Values estimated by a neural network for real and hypothetical materials (not simulated directly):

MgInAl (C2/m, no. 12) by ML-r²SCAN -> room-temperature resistivity 8.9 μΩ-cm
RbK₂AlF₆ (P2₁/c, no. 14) by ML-HSE -> predicted band gap Eg 8.91 eV